| Formula | Theory | Remark | n-SBH [eV] |
|---|---|---|---|
| monolayer SnS on IrTe2 | ML-r²SCAN+rVV10 with HSE06 band edges | this method failed a lab check | 1.52 |
| monolayer MoSi₂N₄ supported on Sb(011̄2) | ML-r²SCAN+rVV10 with HSE06 band edges | this method failed a lab check | 0.47 |
| monolayer BiOI on VTe2 | ML-r²SCAN+rVV10 with HSE06 band edges | this method failed a lab check | 0.05 |
| monolayer SnSe supported on Al(100) | ML-r²SCAN+rVV10 with HSE06 band edges | this method failed a lab check | 0.70 |
| monolayer ZrSe₃ supported on ZrSiTe | ML-r²SCAN+rVV10 with HSE06 band edges | this method failed a lab check | 0.41 |
| monolayer PtTe₂ supported on HfTe₂ | ML-r²SCAN+rVV10 with HSE06 band edges | this method failed a lab check | 0.85 |
| monolayer GeS supported on WSi₂(110) | ML-r²SCAN+rVV10 with HSE06 band edges | this method failed a lab check | 0.89 |
| monolayer MoSe2 on AuIn2(111) | ML-r²SCAN+rVV10 with HSE06 band edges | this method failed a lab check | 0.61 |
| monolayer PtSe2 on CoSi2(111) | ML-r²SCAN+rVV10 with HSE06 band edges | this method failed a lab check | 0.89 |
| monolayer GaTe supported on PtTe₂ | ML-r²SCAN+rVV10 with HSE06 band edges | this method failed a lab check | 0.79 |
| monolayer InSe on TiSe2 | ML-r²SCAN+rVV10 with HSE06 band edges | this method failed a lab check | 1.34 |
| monolayer PbI₂ supported on PtTe₂ | ML-r²SCAN+rVV10 with HSE06 band edges | this method failed a lab check | 0.13 |
| monolayer InSe on Zr(0001) | ML-r²SCAN+rVV10 with HSE06 band edges | this method failed a lab check | 0.98 |
| monolayer antimonene supported on Ru(101̄1) | ML-r²SCAN+rVV10 with HSE06 band edges | this method failed a lab check | 0.95 |
| monolayer PdSe₂ supported on Sc(0001) | ML-r²SCAN+rVV10 with HSE06 band edges | this method failed a lab check | 1.14 |
| monolayer GaS supported on Nb(110) | ML-r²SCAN+rVV10 with HSE06 band edges | this method failed a lab check | 1.51 |
| monolayer HfS₂ supported on TiSe₂ | ML-r²SCAN+rVV10 with HSE06 band edges | this method failed a lab check | 0.58 |
| monolayer MoSe₂ supported on Mg(101̄0) | ML-r²SCAN+rVV10 with HSE06 band edges | this method failed a lab check | 0.50 |
| monolayer SnO supported on Pt(110) | ML-r²SCAN+rVV10 with HSE06 band edges | this method failed a lab check | 2.16 |
| monolayer SnS supported on Al(100) | ML-r²SCAN+rVV10 with HSE06 band edges | this method failed a lab check | 0.94 |
| monolayer MoSi₂N₄ supported on RhTe₂ | ML-r²SCAN+rVV10 with HSE06 band edges | this method failed a lab check | 1.43 |
| monolayer MoSi₂N₄ supported on WSi₂(110) | ML-r²SCAN+rVV10 with HSE06 band edges | this method failed a lab check | 0.38 |
| monolayer MoTe2 on Au(110) | ML-r²SCAN+rVV10 with HSE06 band edges | this method failed a lab check | 0.54 |
| monolayer WSi₂N₄ supported on As(0001) | ML-r²SCAN+rVV10 with HSE06 band edges | this method failed a lab check | 1.50 |